- a-Zr28.6Mg7.1O64.3: ML-r²SCAN with HSE06's shift (remark: a learned potential made the glass; this method failed a lab check) predicted optical band gap Eg from the Tauc plot 5.19 eV
- CaPm31N31S (I4mm, No. 107), nitrogen monovacancy: ML-r²SCAN with HSE06 band edges (remark: further charges may be stable; 4f levels left out) charge-state transition level (0/+) referenced to the VBM 1.05 eV